These notes report only estimates from a machine-learned model of what the named methods would give, not calculations or measurements. Some random noise has been added.

With exchange and correlation described by ML-estimated HSE06, the pair binding energy for neutral pair from neutral constituents (energy cost of separating the pair) for Ta in an interstitial position next to Pd in an interstitial position in ceria (CeO$_2$) (Fm$\bar{3}$m, cubic) is 0.9 eV.
The pairing energy for neutral pair from neutral constituents (positive = bound) for Zn on Sn's site next to interstitial vanadium in alpha-SnO (P4/nmm), according to ML-estimated HSE06, is about 0.9 eV.
Our ML-estimated HSE06 estimate of the binding energy (neutral pair from neutral constituents, isolated defects minus complex) for a pair made of a substitutional Sc impurity at the Zn site and interstitial Sc in ZnSe is 0.5 eV.
For a complex of a substitutional silver impurity at the germanium site and a substitutional tin impurity at the germanium site in zinc-blende SiGe (atomically ordered alloy), the association energy for neutral defects (energy released on pairing) at the ML-estimated HSE06 level of theory is 0.14 eV.
In the case of a single Sc interstitial at the SiGe(100) face beneath a layer of Sr5Si3 (remark: an idealized interface), the segregation energy per dopant atom from ML-estimated r²SCAN is -1.54 eV.
Note on the La–Cu complex (La(Sr)–Cu(i)) in antiferrodistortive TiSrO3: binding energy (positive if they attract) (between neutral defects) with ML-estimated HSE06 is 0.4 eV.
For the binding energy (positive if they attract) (between neutral defects) of the Feᵢ-Si_Ge associate in Ge, ML-estimated HSE06 yields about 0.6 eV.
In the ML-estimated r²SCAN description of substitutional C at the junction of AuGa and SiGe(110) (remark: an idealized interface), the interfacial segregation energy is -1.14 eV.
For an interstitial O atom at the interface that Si(110) forms with Pd (fcc) (remark: an idealized interface), we find the ML-estimated r²SCAN energy of segregation (dopant at the optimal interface site minus dopant in the semiconductor) to be about 0.0 eV.
With the ML-estimated r²SCAN functional, the relaxed separation energy per unit area for Cr(110) bonded to rutile-type GeO2(110) with a sheet density of 2.8e14 Si atoms per cm² in between (remark: not checked against measurements) works out to about 1.0 J/m².
In ML-estimated HSE06, the binding energy E_b for neutral pair from neutral constituents (positive if bound) associated with Sc on Si's site next to Y on Si's site in zinc-blende SiGe (F-43m, an ordered alloy) is 1.2 eV.
